Estimates, from a fitted model

ML-estimated high-frequency dielectric constant:
Ca$_3$W$_2$N$_6$ 6.4
HgBi$_2$Se$_4$ 16.8
CsGdSn$_3$Se$_2$S$_6$ 6.1
TaMn$_2$HS$_5$ 7.6
NiSmVO$_5$ 4.34
CsCoI$_3$ 3.99
Tl$_{1.95}$Cd$_{0.05}$Mn$_2$O$_7$ 7.4
Ca$_4$Co$_2$WO$_{10}$ 4.68
PrNb$_3$Se$_9$ 14.1
Eu$_{0.96}$Ba$_{0.04}$F$_3$ 2.53
GeV$_4$O$_8$ 5.9
Y3SnSb3O13 3.84
K5YF8 1.88
Dy$_2$Cd$_4$P$_2$SeS$_3$ 7.3
NdRhF6 2.55
Na2CdSb(SH)S3 4.74
GeO (Fm-3m) 7.3
AlTlS$_2$ 6.0
GaSeCl7 3.41
TmTaO$_4$ 4.31